Estimates for ideal, clean interfaces

When SiO$_{2}$(001) (I-42d) on top of defect chalcopyrite ZnAl$_{2}$Se$_{4}$(001) is calculated with surrogate r2SCAN+rVV10, the interfacial work of separation is 1.22 J m-2.
We ran surrogate r2SCAN+rVV10 on a Pd(001) coating on GeO$_{2}$(110) (rutile type) (remark: this method failed a lab check: a work of adhesion's change between two substrates) and found that its interfacial work of separation is 1.25 J m-2.
We ran surrogate r2SCAN+rVV10 on tetragonal Ti$_{2}$N(110) on top of cubic MgAu(111) and found that its interfacial work of separation is 3.18 J m-2.
We ran surrogate r2SCAN+rVV10 on cubic YZn(100) on top of B1 NdTe(100) and found that its interfacial work of separation is 1.45 J m-2.
When face-centered cubic Rh(110) on top of hexagonal Ti(10-11) is calculated with surrogate r2SCAN+rVV10, the interfacial work of separation is 6.21 J m-2.
When Fm-3m VN(100) on I-42m Cu2ZnSiTe4(001) is calculated with surrogate r2SCAN+rVV10 (remark: this method failed a lab check: work of separation), the interfacial work of separation is 1.02 J m-2.
We ran surrogate r2SCAN+rVV10 on a Ce(001) coating on rhombohedral trifluoride-structured AlF$_{3}$(11−20) (remark: this method failed a lab check: a work of adhesion's change between two substrates) and found that its interfacial work of separation is 0.93 J m-2.
We ran surrogate r2SCAN+rVV10 on tetragonal NbP(101) on top of trigonal SnS$_{2}$(0001) (remark: this method failed a lab check: work of separation) and found that its interfacial work of separation is 2.07 J m-2.
When B1 NdTe(100) on top of hexagonal AuSn(10-11) is calculated with surrogate r2SCAN+rVV10, the interfacial work of separation is 1.43 J m-2.
When trigonal CaCd$_{2}$Sb$_{2}$(0001) on top of zinc-blende AgI(111)A is calculated with surrogate r2SCAN+rVV10, the interfacial work of separation is 0.6 J m-2.
When tetragonal TiH$_{2}$(101) on top of monoclinic As$_{2}$S$_{3}$(010) is calculated with surrogate r2SCAN+rVV10 (remark: this method failed a lab check: work of separation), the interfacial work of separation is 1 J m-2.
We ran surrogate r2SCAN+rVV10 on Pm-3m HfRu(110) on P-4m2 HgCdTe2(001) [zincblende (100)] (remark: this method failed a lab check: work of separation) and found that its interfacial work of separation is 1.76 J m-2.
We ran surrogate r2SCAN+rVV10 on hexagonal Hf$_{2}$S(0001) on top of hexagonal Tc(10-10) and found that its interfacial work of separation is 4.87 J m-2.
When cubic YPt$_{3}$(100) on top of tetragonal TaAs(103) is calculated with surrogate r2SCAN+rVV10, the interfacial work of separation is 3.14 J m-2.
When orthorhombic perovskite BaTiO$_{3}$(010) on top of hexagonal CaP(10-10) is calculated with surrogate r2SCAN+rVV10, the interfacial work of separation is 1.28 J m-2.
When bct In(001) on top of rhombohedral AlF$_{3}$(01-12) is calculated with surrogate r2SCAN+rVV10 (remark: this method failed a lab check: work of separation), the interfacial work of separation is 0.21 J m-2.
We ran surrogate r2SCAN+rVV10 on a Fe(110) coating on molybdenum disilicide-structured MoSi$_{2}$(110) (remark: this method has passed no lab check, and failed one on pairs that react) and found that its interfacial work of separation is 4.42 J m-2.
We ran surrogate r2SCAN+rVV10 on hexagonal Dy(0001) on top of MgCu2-type HfMo$_{2}$(111) and found that its interfacial work of separation is 3.79 J m-2.
We ran surrogate r2SCAN+rVV10 on I4/mcm Hf2Si(101) on P6/mmm HfB2(0001) and found that its interfacial work of separation is 4.62 J m-2.
We ran surrogate r2SCAN+rVV10 on β-Li$_{3}$Sb(111) on top of rhombohedral Bi$_{2}$Te$_{3}$(0001) and found that its interfacial work of separation is 0.62 J m-2.
When a Ga(010) coating on K2NiF4-structured Sr$_{2}$TiO$_{4}$(001) is calculated with surrogate r2SCAN+rVV10 (remark: this method failed a lab check: a work of adhesion's change between two substrates), the interfacial work of separation is 0.82 J m-2.
When orthorhombic YGe$_{3}$(010) on top of rhombohedral YOF(0001) is calculated with surrogate r2SCAN+rVV10 (remark: this method failed a lab check: work of separation), the interfacial work of separation is 0.93 J m-2.
When R-3m Pt3Te4(0001) on P63/mmc Cd(0001) is calculated with surrogate r2SCAN+rVV10, the interfacial work of separation is 0.66 J m-2.
When a CuAu(101) coating on Pb-terminated tetragonal perovskite-structured PbTiO$_{3}$(100) is calculated with surrogate r2SCAN+rVV10 (remark: this method failed a lab check: a work of adhesion's change between two substrates), the interfacial work of separation is 0.73 J m-2.